Surrogate-model predictions

crystal, space group, system, functional, result
4H-SiC, -, P_Si–Au_Si pair, ML-estimated hybrid DFT (HSE06), E_b (> 0 is attractive) for Au_Si× + P_Si• ⇌ (Au_Si–P_Si)• 0.23 eV
Si2N2O, Cmc21, Se on O's site next to Zr on Si's site, surrogate hybrid DFT (HSE06), E_b (> 0 is attractive) for Se_O× + Zr_Si′′ ⇌ (Se_O–Zr_Si)′′ 1.14 eV